* Cl$_4$Te$_2$Se (R$\bar{3}$m, No. 166), neutral selenium vacancy, Se-rich conditions: ML-r2SCAN+rVV10 formation energy E$_f$ 1.1 eV
* Mg3Ni20Co6 (Fm-3m), neutral Mg vacancy, Mg-rich: ML-r²SCAN formation energy E$_f$ 2.2 eV